# Predictions of a model fitted to DFT for possibly hypothetical materials (not first-principles results)

ML-r²SCAN+U run on Be2GeWO6 [P-1] finished: elastic tensor component C13 = 116 GPa
ML-r²SCAN run on Li2SnTeO6 [P212121] finished: elastic tensor component C13 = 62 GPa
ML-r²SCAN run on Nd4Zr2Sn3Pt15 [Cmcm] finished: elastic tensor component C13 = 124 GPa
ML-r²SCAN run on BaNi [Cmcm] finished: elastic tensor component C13 = 14 GPa
ML-r²SCAN+U run on monoclinic HfTa3Ga3Pd4RhO24 [P2_1/c, monoclinic] finished: elastic tensor component C13 = 164 GPa
ML-r²SCAN run on tetragonal Sc-Ir-Zn-Cu compound ScIr4ZnCu2 [P4/mmm, tetragonal] finished: elastic tensor component C13 = 192 GPa
ML-r²SCAN run on orthorhombic yttrium nickel phosphide (YNi5P2) [Immm, orthorhombic] finished: elastic tensor component C13 = 128 GPa
ML-r²SCAN run on Th5C4N [R-3m] finished: elastic tensor component C13 = 101 GPa
ML-r²SCAN run on monoclinic cadmium gallium sulfide (Cd2Ga2S5) [C2, monoclinic] finished: elastic tensor component C13 = 27 GPa
ML-r²SCAN run on tetragonal Nb-Pd-Cu compound NbPd5Cu4 [P-42m, tetragonal] finished: elastic tensor component C13 = 160 GPa
ML-r²SCAN run on rhombohedral Zr2CdNi2Ag2Ir2 [R-3m, rhombohedral] finished: elastic tensor component C13 = 114 GPa
ML-r²SCAN run on rhombohedral Y-Ni-Ag compound Y4Ni3Ag [R-3m, rhombohedral] finished: elastic tensor component C13 = 62 GPa
ML-r²SCAN run on tetragonal cerium iron ruthenium germanide (Ce2FeRuGe2) [P-4m2, tetragonal] finished: elastic tensor component C13 = 52 GPa
ML-r²SCAN run on Y4Ir3Pd [Pmm2] finished: elastic tensor component C13 = 92 GPa
ML-r²SCAN run on tetragonal Y-V-Ni compound YVNi [P4/nmm, tetragonal] finished: elastic tensor component C13 = 68 GPa
ML-r²SCAN run on tetragonal strontium lanthanum indium oxide (Sr2LaIn3O8) [I-4, tetragonal] finished: elastic tensor component C13 = 76 GPa